Q: What does ML-HSE give for Ca3 Nb1 Ni6 O21 S3 (Cc)?
A: The ion-clamped dielectric constant is 3.5.

Q: What does ML-r²SCAN+rVV10 with HSE06 band edges give for a P63/mmc Re(0001) contact on C2/c YNbO4(010) (remark: this method failed a lab check)?
A: The Schottky barrier to the conduction band is 0.8 eV.

Task: estimate the ML-r²SCAN result for Cs3 F12 Ga2 Rb3 (Fmmm).
Answer: hole effective mass 15 m0

Task: estimate the ML-r²SCAN result for Ag1 O48 Si15 Zn16 (P1).
Answer: shear modulus 42 GPa

Q: What does ML-r²SCAN+rVV10 give for Cu1 Ir1 S2 (C2/m)?
A: The incompressibility is 109 GPa.

Q: What does ML-r²SCAN give for a dilute Ge solute in Hf (P6/mmm)?
A: The enthalpy of dissolution of the solute from its elemental form is -0.6 eV.

Q: What does ML-r²SCAN+rVV10 give for amorphous Sn24Se71S5 (at.%) (remark: a learned potential made the glass)?
A: The mass density ρ_m is 4.6 g/cc.

Task: estimate the ML-r²SCAN+rVV10 with HSE06 band edges result for F-43m BN(100) on Fd-3m Si(110), fit 3.
Answer: valence band step from Si to BN -2.3 eV

Task: estimate the ML-r²SCAN result for a-HfO2 covered by NiTa, with 4.5 O/nm² at the interface (remark: a learned potential made the glass; this method failed a lab check).
Answer: effective work function of the metal on the dielectric 4.2 eV

Q: What does ML-r²SCAN give for Cs4 Hf12 Se1 Te3 (Pn-3m)?
A: The ΔH_f is -0.3 eV per atom.

Q: What does ML-r²SCAN give for F6 Ga1 Lu1 (R-3)?
A: The direction-averaged phonon thermal conductivity of the isotopically pure crystal at 300 K from the Boltzmann transport equation with r2SCAN is 3 W/m·K.

Q: What does an ML model of a dielectric-dependent hybrid+SOC give for the AgTa0.75Nb0.25O3–PbHf0.5Ti0.5O3 heterointerface on a (001) SrTiO3 substrate (remark: this method failed a lab check)?
A: The valence band step from PbHf0.5Ti0.5O3 to AgTa0.75Nb0.25O3 is -0.3 eV.

Q: What does an ML model of a dielectric-dependent hybrid+SOC give for the Sr0.5Pb0.5Hf0.25Ti0.75O3–BaTiO3 heterointerface on a (001) PrScO3 substrate (remark: this method failed a lab check)?
A: The conduction band step from Sr0.5Pb0.5Hf0.25Ti0.75O3 to BaTiO3 is -0.2 eV.

Q: What does ML-r²SCAN give for Er5Si3 on Si(001), with segregated O?
A: The interfacial energy is -0.6 J m⁻².

Q: What does ML-r²SCAN give for a-Al2O3 covered by AlIr, with 2 O/nm² at the interface (remark: a learned potential made the glass)?
A: The unrelaxed work of separation is 2.9 J m⁻².

Q: What does ML-r²SCAN with HSE06 band edges give for Ca2In on top of Si(100), with interfacial F (remark: this method failed a lab check)?
A: The Schottky barrier to the conduction band is 0.4 eV.

Task: estimate the ML-GGA-PBEsol result for B4 Si1 Te8 (P-1).
Answer: incompressibility 23 GPa

Q: What does ML-r²SCAN+rVV10 give for the I3 La1 Se2 Sn2 (010) surface (Cmcm)?
A: The IP is 5.5 eV.

Task: estimate the ML-r²SCAN+rVV10 with HSE06 band edges result for a P42/mnm CrO2(101) contact on Fm-3m Cs2TeBr6(100) (remark: this method failed a lab check).
Answer: Schottky barrier to the conduction band 1.9 eV

Task: estimate the ML-r²SCAN result for Er1 Sb4 Sc1 Sr2 (P2/m).
Answer: plasma energy 2.9 eV

Task: estimate the ML-r²SCAN result for Mo1 O8 Sn2 W1 (Pbcn) (at 300 kelvin).
Answer: κ_L (isotopically pure) 1.5 W/m·K

Task: estimate the ML-r²SCAN with HSE06's shift result for amorphous (TiO2)0.616(BaO)0.303(Ta2O5)0.081 (remark: a learned potential made the glass; this method failed a lab check).
Answer: estimated optical band gap E_g from the Tauc plot 4.4 eV

Task: estimate the ML-r²SCAN+rVV10 result for amorphous Si47Ge40Ca13 oxide (remark: a learned potential made the glass).
Answer: formation energy E_f -2.5 eV per atom

Q: What does ML-r²SCAN give for Be4 Li1 Na3 O8 Zn2 (C2)?
A: The estimated energy band gap is 3.7 eV.